Estimated by a model fitted to DFT

Si [Fd-3m], Lu migration by the interstitial mechanism, diamond-cubic, charge +3
functional: estimated r2SCAN
migration barrier: 1.44 eV

GeO2 (germanium dioxide) [P3_121], N hopping between interstitial positions, α-quartz, net charge 0
functional: ML-r2SCAN
migration barrier: 1.31 eV

ordered Hf0.5Zr0.5O2 [Pc], Fe hopping between interstitial positions, ordered ferroelectric, doubly positive
functional: estimated r2SCAN
migration barrier: 2.45 eV

MgO (magnesium oxide) [Fm-3m], Pd hopping between interstitial positions, rock-salt, singly positive
functional: ML-predicted r2SCAN
migration barrier: 0.5 eV

TaC (tantalum carbide) [Fm-3m], diffusion of the Sc_C-V_C complex, rock-salt
functional: surrogate r2SCAN
migration barrier: 5.65 eV

C (carbon) [Fd-3m], B hopping between interstitial positions, diamond-cubic, triply positive
functional: estimated HSE06
migration barrier: 1.41 eV

Ge (germanium) [Fd-3m], Ti hopping between interstitial positions, diamond-cubic, net charge +4
functional: ML-r2SCAN
migration barrier: 1.17 eV

BAs (boron arsenide) [F-43m], diffusion of the Y_B-V_B complex, zinc-blende, triply positive
functional: ML-estimated r2SCAN
migration barrier: 3.79 eV

ZrSiO4 [I41/amd], Ge migration by the interstitial mechanism, zircon-type, charge +4
functional: ML-predicted HSE06
migration barrier: 1.16 eV

HfO2 (hafnium oxide) [P2_1/c], Pd hopping between interstitial positions, monoclinic, doubly positive
functional: estimated r2SCAN
migration barrier: 3.7 eV

Si2N2O (disilicon dinitride oxide) [Cmc2_1], C hopping between interstitial positions, orthorhombic, doubly positive
functional: estimated r2SCAN
migration barrier: 1.38 eV

CaF2 [Fm-3m], Br migration by the interstitial mechanism, fluorite-type, charge -1
functional: surrogate r2SCAN
migration barrier: 0.87 eV

Cu2O (cuprous oxide) [Pn-3m], Ge hopping between interstitial positions, cuprite, net charge 0
functional: ML-predicted HSE06
migration barrier: 0.59 eV

La2O3 (lanthanum oxide) [P-3m1], Cl hopping between interstitial positions, hexagonal, triply positive
functional: ML-estimated HSE06
migration barrier: 1.76 eV

GaN [P63mc], Ta migration by the interstitial mechanism, wurtzite, charge 0
functional: ML-estimated r2SCAN
migration barrier: 1.38 eV

InP (indium phosphide) [F-43m], Pt hopping between interstitial positions, zinc-blende, doubly positive
functional: estimated r2SCAN
migration barrier: 1.07 eV

WS2 (tungsten disulfide) [P6_3/mmc], Li hopping between interstitial positions, bulk 2H, singly positive
functional: estimated r2SCAN
migration barrier: 0.76 eV

TiO2 [I41/amd], Mo migration by the interstitial mechanism, anatase, charge +3
functional: surrogate r2SCAN
migration barrier: 1.43 eV

Al (aluminum) [Fm-3m], diffusion of the O_Al-V_Al complex, fcc
functional: ML-r2SCAN
migration barrier: 0.96 eV

GaP (gallium phosphide) [F-43m], Ni hopping between interstitial positions, zinc-blende, singly positive
functional: surrogate r2SCAN
migration barrier: 0.39 eV

ZnTe [F-43m], Nb migration by the vacancy mechanism, zinc-blende, on Zn's site, paired with a vacancy of Zn, charge 0
functional: estimated r2SCAN
migration barrier: 1.52 eV

ZnO (zinc oxide) [P6_3mc], Zr hopping between interstitial positions, wurtzite, doubly positive
functional: ML-predicted r2SCAN
migration barrier: 1.12 eV

HfSiO4 (hafnium silicate) [I4_1/amd], Sc hopping between interstitial positions, zircon-type, singly positive
functional: estimated r2SCAN
migration barrier: 0.31 eV

NiSi2 [Fm-3m], Ga migration by the vacancy mechanism, fluorite-type, on Ni's site, paired with a vacancy of Ni
functional: ML-r2SCAN
migration barrier: 3.39 eV